Approximate values from a learned model for real and hypothetical materials:

the a-Al2O3–largely disordered NiZr interface, with 4.5 O/nm² at the interface was studied in ML-r2SCAN meta-GGA (remark: a learned potential made the glass; this method failed a lab check), where its effective work function (EWF) equals 3.68 eV.
Within ML-r2SCAN meta-GGA, the (210) facet of Zr4Zn2Ti (Fd-3m) is found to have a specific surface energy of 1.85 J/m2.
Within ML-r2SCAN on a learned potential's paths, Cu migration by the interstitial mechanism in Pd2Cu3 (P-3m1) (path: the easiest) is found to have a migration barrier of 0.23 eV.
Within ML-r2SCAN+rVV10, glassy Ge0.59Zr0.41O2 (remark: a learned potential made the glass) is found to have a formation energy of -2.50 eV atom⁻¹.
Sb as a dilute alloying solute in Zr (P63/mmc) was studied in ML-r2SCAN meta-GGA, where its E_sol relative to the pure solute element equals -1.50 eV.
The (100) facet of CaLa2Se4 (I-42d) was studied in an ML model of the study of adsorption in HSE06 (starting from r2SCAN's structures), where its sulfur adsorption energy calculated with the HSE06 hybrid functional equals -0.19 eV.
Within ML-HSE06 hybrid DFT, glassy Si0.07Sb0.06Se0.87 (remark: a learned potential made the glass) is found to have an estimated band gap excluding tail states of 2.10 eV.
Within an ML model of a learned potential, glassy Si0.59La0.33Ta0.08O1.875 is found to have a density ρ of 4.15 g cm⁻³.
Within ML-DFT (PBEsol), the (221) facet of Mg3Ga2 (P4/mbm) is found to have a workfunction of 3.84 eV.
amorphous Si53B31P16 oxynitride with 18% N was studied in ML-r2SCAN+rVV10 (remark: a learned potential made the glass), where its formation energy equals -2.37 eV atom⁻¹.
Within ML-r2SCAN meta-GGA, a neutral hydrogen-site vacancy (V_H) in K3PO4·7H2O (P21) (H-rich conditions) is found to have a formation energy of 2.24 eV.
Within ML-r2SCAN meta-GGA, Li4CaGeTe2O11 (P-1) is found to have an αV/3 at 300 K of 13.4 ×10⁻⁶ K⁻¹.